* triclinic Na2Ga2Se3S [P-1]: ML-r2SCAN with spin–orbit coupling spin-splitting parameter α of the valence band 0.0028 eV Å
* PtI [R-3m]: ML-r2SCAN+rVV10 electron m* (∥ c) 0.87 m0
* orthorhombic La4NiSi3 [Pmm2]: ML-r2SCAN electrical resistivity times electron mean free path (ρ·λ) for transport along the best axis 19.6 ×10⁻¹⁶ Ω m²
* tetragonal AgAl2PSe2 [I-4m2]: ML-r2SCAN+rVV10 sound velocity vT (shear mode) 2.40 km s⁻¹